formula  symmetry  functional  bulk modulus [GPa]
rhombohedral Ba₃Nd₄O₉  R32  ML-r2SCAN  101
tetragonal NiBBi  P4/nmm  ML-r2SCAN  51
orthorhombic NaNbO₃  Pnma  ML-PBEsol  134
B4HgO3  I4/mmm  ML-r2SCAN  61
trigonal Sr₂LaZn₄Fe₅  P3̄  ML-r2SCAN  53
tetragonal Mg₃Sc₅Zn₂Rh₅O₂₀  P4₁22  ML-r2SCAN  180
cubic Y₄RuTa  F4̄3m  ML-r2SCAN+rVV10  74
monoclinic Y₂₀Fe₂Ni₃Pd₅  Cm  ML-r2SCAN  58
trigonal Cu₁₉P₂  P3̄  ML-r2SCAN  155
hexagonal SrY₂O(BO₃)₂  P6₃/m  ML-r2SCAN+rVV10  125
tetragonal Cu₂CoGa  P4/mmm  ML-r2SCAN  158
monoclinic ZrTiNbN₄  P2/m  ML-r2SCAN  250
trigonal Y₂MnAl₂₂V  P3m1  ML-r2SCAN  88
tetragonal Zr₈Nb₈In₂₁Co₁₄Ni₁₄  I4̄m2  ML-r2SCAN  141
rhombohedral Sn₅Sc₆  R3̄m  ML-PBEsol  74
rhombohedral Mg₄ZrAg  R3̄c  ML-r2SCAN  57